Machine-learning estimates, not calculations

Calculations on Mg on B's site next to a vacancy of N in cubic BN with surrogate HSE06 (remark: shallow levels aren't counted) yield a transition level above valence band (+2/+1) of 1.12 eV. With ML-predicted HSE06, we obtain for the nearest-neighbour pair of Na on the Hf sublattice and one N atom in place of a host O atom in m-HfO2 (remark: shallow levels aren't counted) a (+4/+3) level measured from the valence band maximum of 0.9 eV. Calculations on In substituting for Si next to Sb in place of one Si atom in 4H-SiC with ML-HSE06 yield a binding energy of the complex formed via In_Si(0) + Sb_Si(+1) → In_Si–Sb_Si(+1) of -0.01 eV. Calculations on mobile interstitial Ca with charge +2 in tetragonal ZrO2 with estimated r2SCAN yield a migration enthalpy of 2.1 eV. Calculations on one Te atom in place of a host N atom and an interstitial Be atom on neighbouring sites in wurtzite GaN with estimated HSE06 (remark: shallow levels aren't counted) yield a transition level above valence band (+3/+1) of 2.82 eV. With estimated HSE06, we obtain for the 1NN complex of Cl occupying one S site with N at an interstitial site in 2H-MoS2 [P63/mmc] (remark: shallow levels aren't counted) a transition level for 0/-1 relative to the VBM of 1.37 eV. Calculations on a complex of the Li interstitial and C on the S sublattice at nearest-neighbour separation in bulk 2H-WS2 with surrogate HSE06 yield an energy lowering upon pairing, C_S(-2) + Li_i(+1) → C_S–Li_i(-1) of 1.84 eV. With surrogate HSE06, we obtain for Be on Ga's site next to interstitial F in beta-Ga2O3 [C2/m] a defect-pair binding energy for Be_Ga(-1) + F_i(-1) → Be_Ga–F_i(-2) of -0.2 eV.